Estimates, from a fitted model

For each compound: ML-estimated volume per atom V₀ [Å³]; ML-estimated ΔH_f [eV per atom]
Ge3Pt2U3: 20 -0.75
Th3ScBe15: 13.1 -0.17
ThAs2H4O9: 12.0 -1.84
Li2U3MnO11: 12.4 -3.01
Co20Pu31: 19.4 -0.19
Rb8ThW6O24: 18.4 -2.47
Cl4Ge10Li2N4U: 19.8 -0.64
Li2U4Te4O25: 13.7 -2.22
Zr3NpAs4: 21 -1.29
AmFe3Au4O12: 12.2 -1.14
H4Th5IBrN2: 19.3 -1.33
K5USb4O2F19: 17.3 -2.80
Rh2UPb20: 28 -0.08
Nb0.06Pa0.94: 25 -0.03
K3ThH7: 16.9 -0.42
UNi: 17.6 -0.20